Co2Sc3 in P4/mmm, No. 123; ML-r2SCAN meta-GGA; compression modulus: 79 GPa
GeO3Sn in C2/c, No. 15, V_O defect; ML-DD-RSH-CAM (remark: further charges may be stable); (−1/0) thermodynamic transition level above the valence band edge: 2.60 eV
Be3CuGaO5 in P-31m, No. 162; ML-r2SCAN meta-GGA; ΔE_f: -2.35 eV atom⁻¹
Pm-3m YB6(111) on P4/nmm SrHCl(001); ML-r2SCAN+rVV10 with HSE06 band edges (remark: this method failed a lab check); Φ_Bn: 1.97 eV
HfNiO6Sc2 in R3, No. 146; ML-r2SCAN and HSE06; electronic part of the relative permittivity (ε_el): 4.16
silicon tantalum lanthanum oxynitride glass (Si0.47Ta0.37La0.16O1.354N0.501); an ML model of a learned potential; density ρ: 5.37 g/cm3
CaLi3O5Sb in P-1, No. 2; ML-r2SCAN meta-GGA; ΔE_f: -2.26 eV atom⁻¹
Sc3RuC4 contact to AlGaN2(0001); ML-r2SCAN meta-GGA; specific interface energy γ_i: -0.04 J/m²
Se0.58Ge0.22Sb0.2 glass; ML-r2SCAN with HSE06's shift (remark: a learned potential made the glass; this method failed a lab check); estimated optical gap E_opt from Tauc extrapolation: 1.29 eV
Au3BaGaS4 in Pbca, No. 61, (001) face, from the bulk band edges; ML-HSE06 hybrid DFT; ionization potential: 5.79 eV
ReS4TcTl2 in Cc, No. 9; ML-DD-r2SCANH with spin-orbit coupling; estimated bandgap: 1.48 eV
cubic Na2S(111)/tetragonal Zr3GeO8(001) heterointerface; ML-r2SCAN+rVV10 with HSE06 band edges; valence band offset ΔE_v (positive if lower in Zr3GeO8): 2.58 eV